Neither calculated nor measured, every value below is a machine-learned model's estimate of what the named method would find. Some random noise has been added.

If ML-DFT-HSE06 is used for a vacancy of N next to Sb on N's site in wurtzite AlN (P63mc), the resulting binding energy (neutral pair from neutral constituents, energy released on pairing) is about 1.3 eV.
The entry for the (Oᵢ–Wᵢ) defect complex in zinc-blende GaAs (F-43m, no. 216) records the ML-DFT-HSE06 E_bind for neutral defects (positive means attraction) as 1.1 eV.
Going by ML-DFT-HSE06, the binding energy (positive if they attract) (between neutral defects) for interstitial Ag next to interstitial Fe in 3C-SiC (F-43m) should be 2.0 eV.
The ML-DFT-HSE06 value of the binding energy for neutral defects (positive if bound) for an interstitial Ni atom complexed with a W-for-Si substitution in 4H-carborundum is 2.7 eV.
With exchange and correlation described by ML-DFT-HSE06, the E_b for neutral defects (positive = bound) for the (Pt_Sr–Pt_i) defect complex in tetragonal TiSrO3 (I4/mcm, No. 140) is 2.4 eV.
System: the Br–As complex (BrN–AsSi) in β-Si3N4 (#176); functional: ML-DFT-HSE06; pair binding energy (> 0 is attractive) for neutral defects: about 2.8 eV.
